We used a machine-learned model to estimate what the named method would give for every value below; these are not calculations or measurements. Some random noise has been added.

Our surrogate HSE06 estimate of the neutral complex binding energy for the nearest-neighbour pair of a single Fe interstitial and an extra F atom between lattice sites in SiGe is about 1.0 eV.
At the surrogate r2SCAN level, the impurity-modified work of separation for the Ti(0001)/Al-ended Ti2AlC(0001) (211 MAX structure) interface with C at 5.3 atoms per nm² (remark: not checked against measurements) is 2.75 J/m².
The best-site segregation energy that surrogate r2SCAN assigns to the amorphous SiO1.22N0.52/Si(001) interface with a single Ni interstitial (remark: an idealized interface; a learned potential made the glass) is -0.07 eV.
In this work, the relaxed work of separation (cost per unit area of detaching the film, with the impurity on the more favourable face) for an overlayer of RuAl(110) on In2O3(110) (bixbyite structure) with F at 9.6 atoms per nm² at the buried interface (remark: this method failed a lab check: a work of adhesion's change between two substrates) at the surrogate r2SCAN+rVV10 level is about 1.68 J/m².
If you need the neutral complex binding energy for a single Au interstitial immediately neighbouring the Cd_B substitutional defect in BN (F-43m), surrogate HSE06 gives about 2.46 eV.
